# Surrogate-model predictions for materials that may not exist (not first-principles results)

We ran ML-r2SCAN+U on RuCr2BaO6 (Cmcm) and found that its estimated band gap is 0.64 eV.